At the ML-r2SCAN on a learned potential's paths level, Sr<sub>i</sub> diffusion in Sr<sub>5</sub>As<sub>4</sub>O<sub>15</sub> [P-3c1] (ion charge: 2, path: the easiest) shows a diffusion barrier of 0.50 eV. At the ML-r2SCAN+rVV10 level, BaLuCuTe<sub>2</sub>Se [Cmcm] shows a bulk modulus B of 50.2 GPa. According to ML-r2SCAN+rVV10, FrCsNaAmI<sub>6</sub> [Fm-3m] has an estimated electronic band gap of 0.24 eV. According to ML-HSE06+SOC, the Ga<sub>0.5</sub>Al<sub>0.5</sub>P–GaP<sub>0.4375</sub>As<sub>0.5625</sub> heterointerface, coherently strained to (001)-oriented GaAs (remark: this method failed a lab check) has a CBO (second layer − the first layer) of 0.36 eV. At the ML-r2SCAN and r2SCAN+rVV10 level, CuGaGeTe<sub>4</sub> [I-4] shows an ε(0) of 15.1. According to ML-r²SCAN, Al<sub>2</sub>VS<sub>4</sub> [C2/m] has an estimated electronic band gap of 1.15 eV. According to ML-r²SCAN, LaRh<sub>2</sub>SbAs [P4/nmm] has a ΔH<sub>f</sub> of -1.02 eV per atom. According to ML-HSE06+SOC, the Al<sub>0.375</sub>Ga<sub>0.625</sub>As<sub>0.25</sub>Sb<sub>0.75</sub>–GaP heterointerface, coherently strained to (001)-oriented Al<sub>0.0625</sub>Ga<sub>0.9375</sub>Sb (remark: this method failed a lab check) has a CBO (second layer − the first layer) of -0.67 eV.